Machine-learned estimates follow: all values approximate what the named method would give, and none is a calculation or measurement. Some random noise has been added.

The ML-estimated r2SCAN data give the interface segregation energy (lowest-energy interface site minus semiconductor bulk site) for B at a site normally held by Si at the interface between Ti and SiGe(110) (remark: an idealized interface) as -1.19 eV.
Applied to a single Mg atom replacing Si at the interface of Si(110) with an overlayer of EuSi2 (remark: an idealized interface), ML-estimated r2SCAN gives the segregation energy (best interface site versus semiconductor bulk, negative values favour pile-up) as -3.4 eV.
For a system consisting of N on the Ge sublattice at the C49-TiSi2 (C49)/Ge(111) interface (remark: an idealized interface), the ML-estimated r2SCAN minimum segregation energy (interface minus semiconductor interior, at the most favourable site) is -3.32 eV.
The ML-estimated r2SCAN data give the bulk-to-interface segregation energy for an interface between Sr (fcc) and Ge(001) containing a substitutional C atom (remark: an idealized interface) as -0.29 eV.
This section concerns the vanadium interstitial at the NiGe/Ge(111) interface (remark: an idealized interface), whose segregation energy (negative when the best interface site is more stable than a site inside the semiconductor) in ML-estimated r2SCAN is about -2.1 eV.
Method: ML-estimated r2SCAN; property: segregation energy per dopant atom; structure: one B atom in place of a host Si atom placed at the Zr5Ge3 (Mn5Si3 type)-on-SiGe(110) interface (remark: an idealized interface); value: -0.75 eV.
When an interface between ZrC (rock salt) and Si(110) containing the vanadium interstitial (remark: an idealized interface) is treated with ML-estimated r2SCAN, the interfacial segregation energy is -1.70 eV.
For an interface between Lu3Si5 and Si(111) containing substitutional Al (remark: an idealized interface), the segregation energy expected from ML-estimated r2SCAN is -0.8 eV.
The bulk-to-interface segregation energy for one Ga atom in place of a host Si atom at the interface between NbPt2 and Si(110) (remark: an idealized interface), according to ML-estimated r2SCAN, is -0.50 eV.
In this work, the solute segregation energy (energy with the dopant at its preferred interface site less that with it in the semiconductor) for an extra Ag atom between lattice sites placed at the ScNi5-on-SiGe(110) interface (remark: an idealized interface) at the ML-estimated r2SCAN level is -2.0 eV.
Note on an interstitial Ni atom at the interface of Cr (bcc) on Ge(001) (remark: an idealized interface): energy of segregation (dopant at the optimal interface site minus dopant in the semiconductor) with ML-estimated r2SCAN is -2.5 eV.
Evaluating the solute segregation energy (energy with the dopant at its preferred interface site less that with it in the semiconductor) for an interstitial Co atom at the junction of PdSi and Si(110) (remark: an idealized interface) with ML-estimated r2SCAN gives -1.59 eV.
As for C at a site normally held by Si in the interfacial region of MgY (relaxed from COD 1539461)/SiGe(001) (remark: an idealized interface), the interface segregation energy (lowest-energy interface site minus semiconductor bulk site) with ML-estimated r2SCAN comes out at -1.15 eV.
